Values estimated by a neural network for possibly hypothetical materials (not simulated directly):

Formula, Functional, Remark, Barrier height Φ_Bn [eV]
film of fcc Au (110) on chalcopyrite-type CuPN2 (101), ML-r2SCAN+rVV10 with HSE06 band edges, this method failed a lab check, 2.14
film of γ′-Cu3Al (001) on cubic CaSe (100), ML-r2SCAN+rVV10 with HSE06 band edges, this method failed a lab check, 1.08
film of body-centered tetragonal In (101) on cubic SrZrO3 (100), ML-r2SCAN+rVV10 with HSE06 band edges, this method failed a lab check, 1.51
film of L10 NbIr (101) on rock-salt NdN (100), ML-r2SCAN+rVV10 with HSE06 band edges, this method failed a lab check; 4f levels left out, -0.40